| Formula | Space group | Case | Method | Remark | Result |
|---|---|---|---|---|---|
| Sn (elemental tin) | Fd-3m, no. 227 | dilute Co dopant | ML-r²SCAN | - | solution energy relative to the elemental solute 2.06 eV |
| amorphous Sc-Si-O-N (cation ratio Sc:Si = 54:46, N/(N+O) = 0.2) | - | - | ML-HSE06 | a learned potential made the glass | predicted band gap E_g including band-tail states 4.39 eV |